Surrogate-model predictions

According to ML-predicted hybrid DFT (HSE06), the (Mo_Zn + Si_Zn) complex in wurtzite zinc(II) oxide (P6₃mc) has an association energy (energy cost of separating the pair) for Mo_Zn¹⁺ + Si_Zn²⁺ ⇌ (Mo_Zn–Si_Zn)³⁺ of -0.89 eV.
At the ML-predicted hybrid DFT (HSE06) level, the (Ag_Zn + Mg_In) complex in IGZO (P2/m) (an ordered alloy) shows an association energy (energy cost of separating the pair) for Ag_Zn¹⁺ + Mg_In⁰ ⇌ (Ag_Zn–Mg_In)¹⁺ of 0.29 eV.
At the estimated hybrid DFT (HSE06) level, the (Cl_C + Li_C) complex in 4H-silicon carbide shows an association energy (energy cost of separating the pair) for Cl_C²⁺ + Li_C¹⁻ ⇌ (Cl_C–Li_C)¹⁺ of 3.04 eV.
According to surrogate hybrid DFT (HSE06), the (Ga_B + Mn_B) complex in h-boron nitride (P6₃/mmc) has an association energy (energy cost of separating the pair) for neutral pair from neutral constituents of 0.35 eV.
According to ML-estimated hybrid DFT (HSE06), As on La's site next to As on La's site in hexagonal La2O3 (P-3m1) has an association energy (energy cost of separating the pair) for As_La²⁺ + As_La²⁺ ⇌ (As_La–As_La)⁴⁺ of 0.35 eV.
At the ML-estimated hybrid DFT (HSE06) level, the (Bi_Si + Feᵢ) complex in diamond cubic silicon (Fd3̄m) shows an association energy (energy cost of separating the pair) for Bi_Si¹⁺ + Feᵢ⁰ ⇌ (Bi_Si–Feᵢ)¹⁺ of 0.03 eV.
At the surrogate hybrid DFT (HSE06) level, a Mn substitutional on Ga neighboring a vanadium interstitial defect in cubic gallium(III) phosphide shows an association energy (energy cost of separating the pair) for Mn_Ga¹⁻ + vanadiumᵢ¹⁺ ⇌ (Mn_Ga–vanadiumᵢ)⁰ of 1.09 eV.
At the ML-hybrid DFT (HSE06) level, Mn on Hf's site next to Ti on Hf's site in HfSiO4 (I41/amd) shows an association energy (energy cost of separating the pair) for Mn_Hf²⁻ + Ti_Hf²⁻ ⇌ (Mn_Hf–Ti_Hf)⁴⁻ of -1.07 eV.
At the surrogate hybrid DFT (HSE06) level, the (In_Ga + Sr_Ga) complex in wurtzite gallium(III) nitride (P6₃mc) shows an association energy (energy cost of separating the pair) for p-type limit, EF = Ev of 0.01 eV.
According to ML-predicted hybrid DFT (HSE06), the (Ca_Zr + Cuᵢ) complex in m-zirconium dioxide has an association energy (energy cost of separating the pair) for Ca_Zr⁰ + Cuᵢ²⁺ ⇌ (Ca_Zr–Cuᵢ)²⁺ of 0.37 eV.
According to estimated hybrid DFT (HSE06), the (Clᵢ + Niᵢ) complex in diamond-cubic germanium has an association energy (energy cost of separating the pair) for Clᵢ⁰ + Niᵢ⁰ ⇌ (Clᵢ–Niᵢ)⁰ of 0.28 eV.
According to surrogate hybrid DFT (HSE06), the (Feᵢ + Yᵢ) complex in C-type yttria has an association energy (energy cost of separating the pair) for neutral pair from neutral constituents of 0.63 eV.
At the estimated hybrid DFT (HSE06) level, the (K_Sn + Zn_Sn) complex in romarchite (stannous oxide) shows an association energy (energy cost of separating the pair) for K_Sn¹⁻ + Zn_Sn⁰ + h⁺ ⇌ (K_Sn–Zn_Sn)⁰ of 0.41 eV.
At the ML-hybrid DFT (HSE06) level, the (Zr_In + Vac_In) complex in ZB indium(III) phosphide shows an association energy (energy cost of separating the pair) for Zr_In¹⁺ + Vac_In²⁻ ⇌ (Zr_In–Vac_In)¹⁻ of 0.77 eV.
According to ML-estimated hybrid DFT (HSE06), the (Ba_Si + Oᵢ) complex in alpha-quartz silicon dioxide has an association energy (energy cost of separating the pair) for neutral pair from neutral constituents of 2.65 eV.
At the ML-estimated hybrid DFT (HSE06) level, the (Mo_In + Nb_In) complex in bixbyite indium(III) oxide shows an association energy (energy cost of separating the pair) for Mo_In³⁺ + Nb_In²⁺ ⇌ (Mo_In–Nb_In)⁵⁺ of -1.69 eV.